Estimates, from a fitted model

compound | ML-estimated E_g [eV]
nickel pernitride | 1.46
Sn0.17Ge0.83Se | 1.03
Cu1.93Zn0.931Hg0.049Si1.03Se4 | 2.05
Mn0.95Ca0.05O2H2 | 3.71
RbSnCl2.6Br0.4 | 3.14
N0.9O0.1 | 4.35
Cs0.92K0.08Cl (#225) | 8.05
Ba0.85Sr0.15In4Se7 | 2.01
Rb2TeSe0.09S2.91 | 2.21
CdTe0.99O0.01 | 1.39
Fe2S4Sn | 0.78
Sr2Ca2As2S | 1.66
Nb3Ca2NaS10 | 1.60
MoRb3O4Cl | 4.60
Rb1.8Tl0.2Se | 2.14
AsAu0.2SeI0.8 | 1.36
La0.92Gd0.08P5 | 0.72
AgBiS1.63Se0.37 | 0.81
MoCr0.001Se1.999 | 1.41
In0.1Ga0.93As0.07P0.9 | 2.14
R-3m Ba2.96Sr0.04As2O8 | 5.28
Cs4Pb0.25Sn0.75Br6 | 3.52
InTe3 | 0.81
Rh2V0.04Te0.96O6 | 1.48
Mn2Lu2S7 | 1.49
NaSe3B (#14) | 2.28
VH8N2Cl3O3 | 2.91
LiF0.2Cl0.8 | 9.19
Na2Nb4S4O19 | 3.46
Ga6Al2Mg3Te6S9 | 2.62
Ba2Mg0.25Mn0.75MoO6 | 1.76
Fm-3m NaBr0.92Au0.08 | 5.28